Rough figures, taken from calculations and perturbed at random

crystal & system & functional & fixed-charge binding energy (q = -2) [eV] \\
\hline
polar orthorhombic HfO2 & complex of strontium at a hafnium site and tantalum at a hafnium site & approximate HSE06 & 0.03 \\